Estimates, from a fitted model

# ML-estimated longitudinal velocity [m/s]; ML-estimated average atomic volume [Å³]; ML-estimated point of fusion [K]
Be$_2$Hg$_3$F$_{10}$ | 3400 13.42 740
K4PbSe4 | 2700 34.5 860
NbMnO | 6368 12.62 1900
Na0.88Ca0.12Al1.09Si2.91Se8 | 3300 25.9 970
Hf$_{1.93}$Ti$_{0.07}$Si (space group I4/mcm) | 5000 18.53 2600
Sn$_2$AsO | 3500 21.7 950
Tb3MgGeN5 | 5895 13.74 2000
Ti$_5$Rh$_3$ | 5914 15.21 1800
Sn$_{3.07}$Ni$_4$Sb$_{8.93}$ (space group Im$\bar{3}$) | 4200 22.8 940
K2Na3SnP3 | 4200 26.3 970
LuNi0.59Co0.41Sb | 4300 20.0 1600
Gd$_{1.8}$Sm$_{0.2}$O$_3$ | 5380 15.63 2500
TiH2Zn2O5 | 5710 10.94 1200
CaH$_4$SeO$_6$ | 4800 10.94 710
K$_2$SeS$_4$ | 3400 27.5 570
Y$_2$Co$_{0.8}$Ni$_{0.2}$Ga$_8$ | 4700 17.90 1200
Cu$_2$Ga$_{0.03}$Ge$_{0.97}$S$_3$ | 4900 18.63 1100
Sr$_{0.3}$Ca$_{0.7}$Ni$_{1.91}$As$_2$ | 4500 17.13 1400
Hf$_3$Mo$_2$W$_2$C$_3$ | 5382 13.85 2700
Ba$_{0.42}$Ni$_4$Sb$_{7.4}$Sn$_{4.6}$ | 4200 23.1 1000